Rough figures, taken from calculations and perturbed at random

crystal, symmetry, case, functional, result
baddeleyite-type HfO2, -, Y occupying one Hf site immediately neighbouring a single Nb atom replacing Hf, approximate HSE06, transition level below conduction band (0/-1) 2.19 eV
monoclinic ZrO2, P21/c, F atom occupying an O site, approximate HSE06, distance of the +1/0 level below the conduction band 0.5 eV